# ML estimates for known or invented materials

When CaAsP (space group Pm) is calculated with ML-r2SCAN, the plasma frequency ω_p is 1.2 eV.